Estimated by a model fitted to DFT

With estimated HSE06, we obtain for the Al_C-Cu_i complex in diamond (C) a binding energy (positive if they attract) (Al_C(-1) + Cu_i(-1) → Al_C–Cu_i(-2)) of -0.1 eV.

With ML-estimated HSE06, we obtain for substitutional Ga on the O site with Al substituting for Zr as its nearest neighbour in monoclinic ZrO2 (remark: shallow levels aren't counted) a position of the +4/+2 level above the VBM of 2.18 eV.

Calculations on diffusing He interstitials in TiN (rock-salt) with ML-predicted r2SCAN yield a migration barrier of 0.68 eV.

With ML-estimated HSE06, we obtain for N occupying one Ge site immediately neighbouring Be substituting for Ge in germanium a complex binding energy with E_F at mid-gap of 0.96 eV.